Estimates from a network trained on simulations for real and hypothetical materials.

ML-r2SCAN with HSE06 band edges run on monoclinic Ca2Ba3Si2N6 (#15), Ca-site Na, at the defect's most favorable μ limit (remark: further charges may be stable) finished: energy of defect formation with the Fermi level at the gap centre = 0.67 eV
ML-r2SCAN with HSE06 band edges run on orthorhombic Ga2SiSe (#55), Si antisite on the Se site, at the defect's most favorable μ limit (remark: further charges may be stable) finished: energy of defect formation with the Fermi level at the gap centre = 0.95 eV
ML-r2SCAN+rVV10 with HSE06 band edges run on monoclinic HfAgRbSe3 (#11), Se antisite on the Ag site, at the defect's most favorable μ limit (remark: further charges may be stable) finished: energy of defect formation with the Fermi level at the gap centre = 1.42 eV
ML-r2SCAN with HSE06 band edges run on tetragonal InAg2BSe4 (#82), B-site Be, at the defect's most favorable μ limit (remark: further charges may be stable) finished: energy of defect formation with the Fermi level at the gap centre = 0.08 eV
ML-r2SCAN with HSE06 band edges run on monoclinic Hf3Ba2O8 (#14), O-site P, at the defect's most favorable μ limit (remark: further charges may be stable) finished: energy of defect formation with the Fermi level at the gap centre = 2.47 eV
ML-r2SCAN with HSE06 band edges run on monoclinic TiBaSiO5 (#15), Si antisite on the Ti site, at the defect's most favorable μ limit (remark: further charges may be stable) finished: energy of defect formation with the Fermi level at the gap centre = 0.62 eV
ML-r2SCAN with HSE06 band edges run on tetragonal ordered Cd0.2Zn0.8Se (#119), Se-site N, at the defect's most favorable μ limit (remark: further charges may be stable) finished: energy of defect formation with the Fermi level at the gap centre = 2.03 eV
ML-r2SCAN+rVV10 with HSE06 band edges run on tetragonal ordered Mg0.5Zn0.5P2 (#76), Mg antisite on the P site, at the defect's most favorable μ limit (remark: further charges may be stable) finished: energy of defect formation with the Fermi level at the gap centre = 2.68 eV
an ML model of the study of a defect (r2SCAN, against HSE06's band edges) run on orthorhombic calcium difluoride, O in an interstitial position (remark: further charges may be stable) finished: ΔHf of the defect at EF = E_VBM + Eg/2 in its most favorable growth limit = 3.71 eV
ML-r2SCAN with HSE06 band edges run on Ba3Te2O9 (P63/mmc), Y on Ba's site, in the growth that favours it most (remark: further charges may be stable) finished: energy of defect formation with the Fermi level at the gap centre = 1.80 eV
ML-r2SCAN with HSE06 band edges run on tetragonal lanthanum oxytelluride (#139), H in an interstitial position, at the defect's most favorable μ limit (remark: further charges may be stable) finished: energy of defect formation with the Fermi level at the gap centre = 1.47 eV
ML-r2SCAN+rVV10 with HSE06 band edges run on triclinic ordered GeSe0.25S0.75 (#2), S-site P, at the defect's most favorable μ limit (remark: further charges may be stable) finished: energy of defect formation with the Fermi level at the gap centre = 0.49 eV